Ce2TeI2 [R-3m] | ML-r²SCAN+rVV10 | absorptive part of the interband relative permittivity at 1.25 eV 5.56
Ir2SbP2 [C2/m] | ML-r2SCAN | absorptive part of the interband relative permittivity at 1.25 eV 15.7
SbSi<sub>2</sub>TeZr<sub>2</sub> [P4/nmm, no. 129] | ML-r2SCAN | absorptive part of the interband relative permittivity at 1.25 eV 13.2
B<sub>13</sub>CrLu<sub>4</sub> [P4/mnc, no. 128] | ML-r2SCAN | absorptive part of the interband relative permittivity at 1.25 eV 21.9
Mn<sub>3</sub>PdSi [P2<sub>1</sub>2<sub>1</sub>2<sub>1</sub>, no. 19] | ML-r2SCAN | absorptive part of the interband relative permittivity at 1.25 eV 32.4
Ca4Rh7Al6 [C2/m] | ML-r2SCAN | absorptive part of the interband relative permittivity at 1.25 eV 28.2
Hf<sub>6</sub>In<sub>2</sub>Rh [P-62m, no. 189] | ML-r2SCAN | absorptive part of the interband relative permittivity at 1.25 eV 20.7
Be<sub>5</sub>Rh [F-43m, no. 216] | ML-r2SCAN | absorptive part of the interband relative permittivity at 1.25 eV 12.5
GdZr [Pm-3m, no. 221] | ML-r2SCAN | absorptive part of the interband relative permittivity at 1.25 eV 30.0
Ba<sub>2</sub>GaPtZn<sub>6</sub> [R-3m, no. 166] | ML-r2SCAN | absorptive part of the interband relative permittivity at 1.25 eV 29.8
Mo<sub>7</sub>Ni<sub>9</sub> [Pm-3m, no. 221] | ML-r2SCAN | absorptive part of the interband relative permittivity at 1.25 eV 54.0
Cs3C2 [Fddd] | ML-r2SCAN | absorptive part of the interband relative permittivity at 1.25 eV 2.41
LaCd9Pt11N3 [P-1] | ML-r2SCAN | absorptive part of the interband relative permittivity at 1.25 eV 26.3
Ga<sub>2</sub>Rh<sub>3</sub>Sn<sub>2</sub> [C2/m, no. 12] | ML-r2SCAN | absorptive part of the interband relative permittivity at 1.25 eV 21.0
AlGe<sub>3</sub>Pd<sub>4</sub> [Cm, no. 8] | ML-r2SCAN | absorptive part of the interband relative permittivity at 1.25 eV 28.0
Ga<sub>6</sub>LaZn<sub>2</sub> [P4/mmm, no. 123] | ML-r2SCAN | absorptive part of the interband relative permittivity at 1.25 eV 57.8